Estimates from a network trained on simulations for possibly hypothetical materials (not calculations):

Compound  Functional  Remark  Hole injection barrier [eV]
Fm-3m VN(100) on I-43d Bi4Si3O12(100)  ML-r2SCAN+rVV10 with HSE06 band edges  this method failed a lab check  2.97
L12 VRh3(110)/trigonal Ho2O2Se(0001) interface  ML-r2SCAN+rVV10 with HSE06 band edges  this method failed a lab check; 4f levels left out  1.53
Cmcm NiB(110) on R-3m RbLuSe2(0001)  ML-r2SCAN+rVV10 with HSE06 band edges  this method failed a lab check  -0.01
trigonal Ti3O(0001)/rhombohedral Bi2Se3(0001) interface  ML-r2SCAN+rVV10 with HSE06 band edges  this method failed a lab check  0.92
hexagonal ScB2(10-11)/cubic BaO(100) interface  ML-r2SCAN+rVV10 with HSE06 band edges  this method failed a lab check  2.83
P21/m HfTe3(001) on P-3m1 Nd2O2S(0001)  ML-r2SCAN+rVV10 with HSE06 band edges  this method failed a lab check; 4f levels left out  0.82
cubic Ir3Ge7(100)/TiO2(112) (I41/amd) interface  ML-r2SCAN+rVV10 with HSE06 band edges  this method failed a lab check  3.28
monoclinic Pd5B2(100)/tetragonal Ca2ZnN2(001) interface  ML-r2SCAN+rVV10 with HSE06 band edges  this method failed a lab check  0.74
P-6m2 WC(10-10) on P-3m1 BaMg2P2(0001)  ML-r2SCAN+rVV10 with HSE06 band edges  this method failed a lab check  1.00
hexagonal Co(10-10)/cubic CdF2(111) interface  ML-r2SCAN+rVV10 with HSE06 band edges  this method failed a lab check  4.77
orthorhombic PtSi(101)/cubic Ca3BiN(100) interface  ML-r2SCAN+rVV10 with HSE06 band edges  this method failed a lab check  -0.07
NaCl-type TbTe(100)/Ruddlesden-Popper Ba2ZrS4(001) interface, lattice match 2  ML-r2SCAN+rVV10 with HSE06 band edges  this method failed a lab check; 4f levels left out  2.19
Cmcm BaPd(010) on P4/nmm NdSF(001)  ML-r2SCAN+rVV10 with HSE06 band edges  this method failed a lab check; 4f levels left out  2.50
hexagonal V2AlC(0001)/trirutile MgSb2O6(101) interface  ML-r2SCAN+rVV10 with HSE06 band edges  this method failed a lab check  3.35
L10 NbIr(101)/chalcopyrite-type CuPN2(110) interface  ML-r2SCAN+rVV10 with HSE06 band edges  this method failed a lab check  1.38
hexagonal C(0001)/spinel ZnRh2O4(100) interface  ML-r2SCAN+rVV10 with HSE06 band edges  this method failed a lab check  1.49
Cmcm LaRh(111) on Fm-3m BaSe(100)  ML-r2SCAN+rVV10 with HSE06 band edges  this method failed a lab check  2.38
monoclinic HfTe3(001)/cubic BeS(110) interface  ML-r2SCAN+rVV10 with HSE06 band edges  this method failed a lab check  2.04
tetragonal FePt(001)/cubic Li2S(110) interface, lattice match 3  ML-r2SCAN+rVV10 with HSE06 band edges  this method failed a lab check  3.00
tetragonal TiAl(101)/rhombohedral Bi2GeTe4(0001) interface  ML-r2SCAN+rVV10 with HSE06 band edges  this method failed a lab check  0.76
cubic MgAg(111)/cubic SiC2N4(100) interface  ML-r2SCAN+rVV10 with HSE06 band edges  this method failed a lab check  3.12
monoclinic Ir4Si5(100)/tetragonal AgAuF4(101) interface  ML-r2SCAN+rVV10 with HSE06 band edges  this method failed a lab check  1.54
Pm-3m TiIr3(100) on Amm2 BaTiO3(010)  ML-r2SCAN+rVV10 with HSE06 band edges  this method failed a lab check  3.29
B2 TbMg(100)/orthorhombic Ag2BaSnS4(010) interface, lattice match 2  ML-r2SCAN+rVV10 with HSE06 band edges  this method failed a lab check; 4f levels left out  0.80